Estimated by a model fitted to DFT

crystal	method	remark	work of separation [J m⁻²]
SrSb2O6 (10-12) with a BiOBr (001) overlayer	estimated r²SCAN+rVV10	-	0.3
Mo (110) with a Ta6S (100) overlayer	estimated r²SCAN+rVV10	-	4.5
SrTl (111) with a Rh (111) overlayer	estimated r²SCAN+rVV10	-	2.8
ZnSe2 (110) with a tetragonal HfO2 (100) overlayer	estimated r²SCAN+rVV10	-	0.9
Na2O (110) with a Bi2SiO5 (110) overlayer	estimated r²SCAN+rVV10	-	1.8
LiBr (100) with a Hf2Te (001) overlayer	estimated r²SCAN+rVV10	this method failed a lab check: work of separation	0.5
Pnma MoGe2(100) on Cmcm InBr(110)	estimated r²SCAN+rVV10	this method failed a lab check: work of separation	0.8
Ga2AsP (112) [zincblende (110)] with a cubic ZnS (100) overlayer	estimated r²SCAN+rVV10	-	1
P-31m Ta2N(10-10) on F-43m AlP(110)	estimated r²SCAN+rVV10	this method failed a lab check: work of separation	2.4
Ti2O (0001) with a Pd3Te2 (110) overlayer	estimated r²SCAN+rVV10	-	4.1
film of Re (0001) on MoB (112) (α-MoB type)	estimated r²SCAN+rVV10	this method has passed no lab check, and failed one on pairs that react	4.9
Fd-3m LuIr2(100) on Pm-3m Rb3AuO(100)	estimated r²SCAN+rVV10	this method failed a lab check: work of separation	1.3